Machine-learning estimates, not calculations

Formula	Functional	Remark	Work of separation [J/m²]
film of CuS2(100) (Pa-3) on PtP2(100) (Pa-3)	surrogate r²SCAN+rVV10	this method failed a lab check: work of separation	1.25
film of Zr5Al3C(0001) (P6_3/mcm) on ScB2(0001) (P6/mmm)	surrogate r²SCAN+rVV10	-	5.96
Im-3m Fe(110) on Cmce KO(110)	surrogate r²SCAN+rVV10	this method failed a lab check: work of separation	1.35
Pna21 BeSiN2(010) on Fm-3m Rb2Te(111)	surrogate r²SCAN+rVV10	-	0.52
Pm-3m TiTc(100) on P63/mmc CrSb(0001)	surrogate r²SCAN+rVV10	-	4.35
film of Ag(100) (Fm-3m) on V3B2(110) (P4/mbm)	surrogate r²SCAN+rVV10	-	3.23
R32 Ni3S2(01-12) on Cmcm ScGe(010)	surrogate r²SCAN+rVV10	-	2.86
film of HfSi(001) (Pnma) on CaGe2O5(100) (P-1)	surrogate r²SCAN+rVV10	this method failed a lab check: work of separation	2.27
film of HfSi2(010) (Cmcm) on V3Sb(111) (Pm-3n)	surrogate r²SCAN+rVV10	-	4.03
film of CrSb(10-10) (P6_3/mmc) on MgGeP2(110) (I-42d)	surrogate r²SCAN+rVV10	this method failed a lab check: work of separation	1.61
Pnma CuSbS2(001) on Cmce FeSi2(110)	surrogate r²SCAN+rVV10	-	1.25
R-3m PdCoO2(01-15) on Pm-3m NbRh3(100)	surrogate r²SCAN+rVV10	-	3.86
interface between Ta(110) and ilmenite-type MgTiO3(10−14)	surrogate r²SCAN+rVV10	this method failed a lab check: a work of adhesion's change between two substrates	1.98
P63/mmc Ti2AlN(0001) on R-3 MgTiO3(0001)	surrogate r²SCAN+rVV10	this method failed a lab check: work of separation	2.92
film of GaSb(111)B (F-43m) on LiI(111) (Fm-3m)	surrogate r²SCAN+rVV10	-	0.42
interface between V(110) and ζ-Fe2N-type Mo2C(111)	surrogate r²SCAN+rVV10	this method has passed no lab check, and failed one on pairs that react	4.72
P6/mmm TaB2(0001) on P-3m1 CaCd2Sb2(0001)	surrogate r²SCAN+rVV10	this method failed a lab check: work of separation	2.38
film of NbN(10-10) (P-6m2) on ScNiSb(110) (F-43m)	surrogate r²SCAN+rVV10	this method failed a lab check: work of separation	1.91
film of ErSb(100) (Fm-3m) on Mg(10-11) (P6_3/mmc)	surrogate r²SCAN+rVV10	-	1.18
film of YSi2(101) (I4_1/amd) on ScAlN2(100) (Pmc2_1) [wurtzite (11-20)]	surrogate r²SCAN+rVV10	this method failed a lab check: work of separation	1.93
Fm-3m TiC(100) on R-3m Sb2Te3(0001)	surrogate r²SCAN+rVV10	this method failed a lab check: work of separation	0.46
film of Li2AgSb(110) (F-43m) on SnO2(110) (P4_2/mnm)	surrogate r²SCAN+rVV10	-	1.79
film of NbRu(101) (P4/mmm) on CuBSe2(101) (I-42d)	surrogate r²SCAN+rVV10	this method failed a lab check: work of separation	2.58
film of TaNi2(001) (I4/mmm) on RuSb2(101) (Pnnm)	surrogate r²SCAN+rVV10	this method failed a lab check: work of separation	3